{"formula": "ML MoTe2/1T-TaS2 interface", "xc": "ML-r2SCAN+rVV10", "unrelaxed work of separation [J/m²]": 0.34}
{"formula": "monolayer SnSe on Re(10-10)", "xc": "ML-r2SCAN+rVV10", "unrelaxed work of separation [J/m²]": 3.33}
{"formula": "ML WS2/CuZn(110) interface", "xc": "ML-r2SCAN+rVV10", "unrelaxed work of separation [J/m²]": 0.53}
{"formula": "ML HfS2/IrO2(110) interface", "xc": "ML-r2SCAN+rVV10", "unrelaxed work of separation [J/m²]": 0.35}
{"formula": "ML HfS2/VN(100) interface", "xc": "ML-r2SCAN+rVV10", "unrelaxed work of separation [J/m²]": 0.75}
{"formula": "ML MoSSe (Se side down)/Fe(110) interface", "xc": "ML-r2SCAN+rVV10", "unrelaxed work of separation [J/m²]": 1.38}
{"formula": "ML WS2/NiSi2(111) interface", "xc": "ML-r2SCAN+rVV10", "unrelaxed work of separation [J/m²]": 0.35}
{"formula": "monolayer HfSe2 on Tl(10-10)", "xc": "ML-r2SCAN+rVV10", "unrelaxed work of separation [J/m²]": 0.48}
{"formula": "ML Bi2Se3/ZrSiS interface", "xc": "ML-r2SCAN+rVV10", "unrelaxed work of separation [J/m²]": 0.30}
{"formula": "ML BiOBr/Hf(0001) interface", "xc": "ML-r2SCAN+rVV10", "unrelaxed work of separation [J/m²]": 1.02}
{"formula": "ML BiOCl/Cd(10-10) interface", "xc": "ML-r2SCAN+rVV10", "unrelaxed work of separation [J/m²]": 0.27}
{"formula": "ML ZrS3/TiTe2 interface", "xc": "ML-r2SCAN+rVV10", "unrelaxed work of separation [J/m²]": 0.28}
{"formula": "monolayer PdS2 on Fe(110)", "xc": "ML-r2SCAN+rVV10", "unrelaxed work of separation [J/m²]": 3.27}
{"formula": "monolayer h-BN on In(101)", "xc": "ML-r2SCAN+rVV10", "unrelaxed work of separation [J/m²]": 0.30}
{"formula": "ML PtTe2/Sn(101) interface", "xc": "ML-r2SCAN+rVV10", "unrelaxed work of separation [J/m²]": 0.53}
{"formula": "monolayer InSe on AuAl2(111)", "xc": "ML-r2SCAN+rVV10", "unrelaxed work of separation [J/m²]": 0.50}